Learned estimates of DFT results for materials that may not exist

Formula	Space group	Method	Result
BaAu₂GeSe₂S₂	C2, no. 5	ML-r2SCAN+rVV10	cohesive energy with spin-orbit coupling 3.97 eV/atom
K₃ScV₂O₈	P3̄m1, no. 164	ML-r2SCAN+rVV10	volume 14.9 Å³/atom